Machine-learning estimates, not calculations

cubic TiN (100)/TiSi₂ (111) (Fddd) / ML-predicted r²SCAN+rVV10 / work of separation: 1.2 J m⁻²
tetragonal TiAl (110)/rhombohedral AgScO₂ (011̄2) / ML-predicted r²SCAN+rVV10 (remark: this method failed a lab check: work of separation) / work of separation: 2.1 J m⁻²
Fm-3m HfN(100) on Fm-3m KH(100) / ML-predicted r²SCAN+rVV10 (remark: this method failed a lab check: work of separation) / work of separation: 0.7 J m⁻²
Fm-3m Co2MnSn(110) on Fd-3m ScNi2(111) / ML-predicted r²SCAN+rVV10 / work of separation: 3.8 J m⁻²
tetragonal ThOS (001)/cubic Si (110) / ML-predicted r²SCAN+rVV10 / work of separation: 1.1 J m⁻²
trigonal MgCl₂ (0001)/tetragonal CuAlTe₂ (001) / ML-predicted r²SCAN+rVV10 / work of separation: 0.1 J m⁻²
rhombohedral IrF₃ (0001)/rhombohedral KLaTe₂ (0001) / ML-predicted r²SCAN+rVV10 / work of separation: 1.1 J m⁻²
cubic VN (100)/tetragonal Co₂B (101) / ML-predicted r²SCAN+rVV10 / work of separation: 2.7 J m⁻²
I4/mcm CuAl2(101) on Im-3m Cr(100) / ML-predicted r²SCAN+rVV10 / work of separation: 3.1 J m⁻²
orthorhombic CuSbS₂ (001)/orthorhombic Cu₂HgSiS₄ (010) / ML-predicted r²SCAN+rVV10 / work of separation: 0.7 J m⁻²
tetragonal Cu₂ZnGeSe₄ (101)/rhombohedral ScCl₃ (0001) / ML-predicted r²SCAN+rVV10 / work of separation: 0.2 J m⁻²
cubic Ca (110)/orthorhombic LaInO₃ (100) / ML-predicted r²SCAN+rVV10 (remark: this method failed a lab check: work of separation) / work of separation: 2.2 J m⁻²
cubic Na₂O (111)/trigonal Te (101̄0) / ML-predicted r²SCAN+rVV10 / work of separation: 0.3 J m⁻²
hexagonal Tl (101̄1)/tetragonal MoB (001) / ML-predicted r²SCAN+rVV10 / work of separation: 1.7 J m⁻²
Co(0001) on NbB(010) (CrB structure) / ML-predicted r²SCAN+rVV10 (remark: this method has passed no lab check, and failed one on pairs that react) / work of separation: 4.4 J m⁻²
tetragonal PdHg (110)/cubic InTe (111) / ML-predicted r²SCAN+rVV10 / work of separation: 1.5 J m⁻²